compound & symmetry & theory & remark & result \\
\hline
largely disordered La$_3$Nb gate electrode on amorphous Al$_2$O$_3$, with 2 O/nm² at the interface & - & ML-DFT-r2SCAN & a learned potential made the glass; this method failed a lab check & Φ$_m$,eff 3.2 eV \\
Mo$_3$O$_{12}$Tl$_2$ & P$\bar{1}$ & ML-r²SCAN+U+rVV10 & - & ΔH$_f$ -1.6 eV atom⁻¹ \\
Ge (111) [Fd$\bar{3}$m]/CdSe (0001)A [P6$_3$mc] interface, coincidence cell 2 & - & ML-r²SCAN+rVV10 & this method failed a lab check & work of interfacial separation 1.1 J m⁻² \\
Ag$_8$As$_2$Nb$_3$O$_{24}$Sb$_3$ & P1 & ML-DFT-r2SCAN & - & incompressibility 110 GPa \\
amorphous Hf$_{0.62}$Sr$_{0.26}$Si$_{0.12}$O$_x$N$_y$ (N/(N+O) = 0.17) & - & ML-r²SCAN with HSE06's shift & a learned potential made the glass; this method failed a lab check & predicted Tauc-plot optical bandgap 4.2 eV \\
amorphous Mg43Sn33Sb24 & - & ML-r²SCAN+rVV10 & a learned potential made the glass & E 44 GPa \\
Cs$_2$PbSi & I$\bar{4}$2d & ML-DFT-HSE06 & - & predicted bandgap energy 1.3 eV \\
Cr$_4$CuGeSe$_8$ & F$\bar{4}$3m & ML-DFT-r2SCAN & without LO-TO splitting & ω$_{max}$(Γ) 275 cm⁻¹ \\
Au$_{24}$Ge$_3$In$_6$Mg$_4$Zr$_2$ & Immm & ML-DFT-r2SCAN & - & predicted bandgap energy 0.0 eV \\
Ag2BiAlS4 & Pmn21 & ML-DFT-r2SCAN & - & hole effective mass 1.0 m_e \\
AgInS$_2$ (101) [I$\bar{4}$2d]/Mg$_3$P$_2$O$_8$ (011) [P2$_1$/c] heterojunction, coincidence cell 2 & - & ML-r²SCAN+rVV10 with HSE06 band edges & - & valence band step from the substrate to the film 2.9 eV \\
AsBa$_3$Na$_3$Pb$_2$ & P$\bar{6}$2m & ML-r²SCAN+rVV10 & - & hole effective mass 0.5 m_e \\